Machine-learning estimates, not calculations

ML-r2SCAN+rVV10 gives the SmSI(0001)/GaP(110) interface a work of separation of 0.19 J m-2.

ML-r2SCAN+rVV10 predicts that Fd-3m NdMg2(100) on Pm-3m YMg(100) has a work of separation of 1.91 J m-2.

ML-r2SCAN+rVV10 gives the NbO(100)/BaHCl(001) interface (remark: this method failed a lab check: work of separation) a work of separation of 1.06 J m-2.

ML-r2SCAN+rVV10 predicts that the ZrS(001)/TiAl(101) interface has a work of separation of 1.72 J m-2.

ML-r2SCAN+rVV10 gives the Mo2C(101)/In(001) interface a work of separation of 2.55 J m-2.

ML-r2SCAN+rVV10 predicts that Pm-3m TmTl(110) on P-4m2 Si3Ge(112) [diamond structure (110)] (remark: this method failed a lab check: work of separation) has a work of separation of 2.39 J m-2.

ML-r2SCAN+rVV10 predicts that Ga(010) on Ti-ended Ti5Si3(10−11) (Mn5Si3 structure) (remark: this method has passed no lab check, and failed one on pairs that react) has a work of separation of 3.11 J m-2.

ML-r2SCAN+rVV10 gives Pm-3m LaPd3(110) on P63/mmc BN(0001) (remark: this method failed a lab check: work of separation) a work of separation of 0.69 J m-2.

ML-r2SCAN+rVV10 predicts that the hexagonal Co(0001)/Ti5Si3(0001) interface has a work of separation of 4.35 J m-2.

ML-r2SCAN+rVV10 gives the Sc-terminated aluminium diboride-structured ScB2(0001)–Zr(0001) interface (remark: this method has passed no lab check, and failed one on pairs that react) a work of separation of 3.08 J m-2.

ML-r2SCAN+rVV10 predicts that the Ti3InN(100)/Pd2B(010) interface has a work of separation of 3.11 J m-2.

ML-r2SCAN+rVV10 predicts that the TbHg(100)/MgIn2S4(100) interface (remark: this method failed a lab check: work of separation) has a work of separation of 3.23 J m-2.

ML-r2SCAN+rVV10 predicts that the YH2(111)/Cs2O(0001) interface (remark: this method failed a lab check: work of separation) has a work of separation of 0.32 J m-2.

ML-r2SCAN+rVV10 gives the ScVO4(101)/MgF2(110) interface a work of separation of 0.73 J m-2.

ML-r2SCAN+rVV10 predicts that Rh(001) on HfSi(111) (FeB structure) (remark: this method has passed no lab check, and failed one on pairs that react) has a work of separation of 5.12 J m-2.

ML-r2SCAN+rVV10 gives the ZrTe(11-20)/Ru(10-11) interface a work of separation of 3.3 J m-2.

ML-r2SCAN+rVV10 predicts that Fm-3m Co2MnSi(111) on P63mc PbI2(0001) (remark: this method failed a lab check: work of separation) has a work of separation of 0.92 J m-2.

ML-r2SCAN+rVV10 gives the orthorhombic perovskite-structured CaZrO3(001)–Ga(010) interface (remark: this method failed a lab check: a work of adhesion's change between two substrates) a work of separation of 1 J m-2.

ML-r2SCAN+rVV10 gives the NaCl(110)/LaScO3(100) interface a work of separation of 1 J m-2.

ML-r2SCAN+rVV10 gives the BaI2(001)/MgF2(101) interface a work of separation of 0.46 J m-2.

ML-r2SCAN+rVV10 gives Al(111) on ZrO2(101) (tetragonal zirconia structure) (remark: this method failed a lab check: a work of adhesion's change between two substrates) a work of separation of 1.02 J m-2.

ML-r2SCAN+rVV10 predicts that the Mg(10-11)/SrF2(110) interface (remark: this method failed a lab check: work of separation) has a work of separation of 0.55 J m-2.

ML-r2SCAN+rVV10 predicts that the PtSe2(0001)/Cs2TeBr6(111) interface (remark: this method failed a lab check: work of separation) has a work of separation of 0.28 J m-2.

ML-r2SCAN+rVV10 gives Ni(111) on MoSi2(101) (molybdenum disilicide structure) (remark: this method has passed no lab check, and failed one on pairs that react) a work of separation of 4.47 J m-2.